{"formula": "Co2GaAs", "sg": "Pmm2", "xc": "ML-r²SCAN", "interband ε2 (1.5 eV)": 23}
{"formula": "Cu2MgSn", "sg": "Pmmn", "xc": "ML-r²SCAN", "interband ε2 (1.5 eV)": 36}
{"formula": "Ca6Mg3Zn18FePt", "sg": "Cmmm", "xc": "ML-r²SCAN", "interband ε2 (1.5 eV)": 27}
{"formula": "CaYNi2", "sg": "Amm2", "xc": "ML-r²SCAN", "interband ε2 (1.5 eV)": 22}
{"formula": "Sm2Sc2Sb2TeAs", "sg": "P31m", "xc": "ML-r2SCAN+rVV10", "interband ε2 (1.5 eV)": 11}
{"formula": "Sc2ZnCo2CuNi2", "sg": "F-43m", "xc": "ML-r²SCAN", "interband ε2 (1.5 eV)": 29}
{"formula": "Y2BiCu3Ge4", "sg": "P-4m2", "xc": "ML-r²SCAN", "interband ε2 (1.5 eV)": 31}
{"formula": "SrMnPd6", "sg": "P4/mmm", "xc": "ML-r²SCAN", "interband ε2 (1.5 eV)": 22}
{"formula": "Zr8Al11", "sg": "Imm2", "xc": "ML-r²SCAN", "interband ε2 (1.5 eV)": 25}
{"formula": "Cu2MnGa", "sg": "Fm-3m", "xc": "ML-r²SCAN", "interband ε2 (1.5 eV)": 9}
{"formula": "NbPdGa", "sg": "P6_3/mmc", "xc": "ML-r²SCAN", "interband ε2 (1.5 eV)": 30}
{"formula": "Ca5Ta3Nb3Zn2Cr3Fe3", "sg": "R-3m", "xc": "ML-r²SCAN", "interband ε2 (1.5 eV)": 27}